# Surrogate-model predictions for real and hypothetical materials (not calculations)

We ran ML-r²SCAN on YAgOTe (P21) and found that its Poisson coefficient is 0.321. We ran ML-r²SCAN on Bi2GeZr6 (P-62m, #189) and found that its Poisson coefficient is 0.291. We ran ML-r²SCAN on Ba3CaCr (Imm2, #44) and found that its Poisson coefficient is 0.265. We ran ML-r²SCAN on BaIn2Mg5Y (Cm, #8) and found that its Poisson coefficient is 0.239. We ran ML-r2SCAN+rVV10 on MgSeTe2Zn2 (Cmc2_1, #36) and found that its Poisson coefficient is 0.322. We ran ML-r²SCAN on Mn8Ta3Y (P3m1, #156) and found that its Poisson coefficient is 0.136. We ran ML-r2SCAN+U on Ca2Os3O8 (P-1) and found that its Poisson coefficient is 0.332. When Cr5Rh (Cmmm) is calculated with ML-r²SCAN, the Poisson coefficient is 0.180. When BMo3 (Cmcm, #63) is calculated with ML-r²SCAN, the Poisson coefficient is 0.318. When ordered Au2In1.5Ga1.5 (P3m1, #156) is calculated with ML-r²SCAN, the Poisson coefficient is 0.395. When SbTa8 (I4/mmm, #139) is calculated with ML-r²SCAN, the Poisson coefficient is 0.357. When CuLaSTe (P2_1/c, #14) is calculated with ML-r²SCAN, the Poisson coefficient is 0.282. We ran ML-r²SCAN on MnPt2Sr4 (R-3m, #166) and found that its Poisson coefficient is 0.313. When CuH4N5V6 (P-1, #2) is calculated with ML-r2SCAN+rVV10, the Poisson coefficient is 0.265. When B12CrLu2Y7 (P4_2/mmc, #131) is calculated with ML-r²SCAN, the Poisson coefficient is 0.176. When SrScNi10 (Pmmm) is calculated with ML-r²SCAN, the Poisson coefficient is 0.294.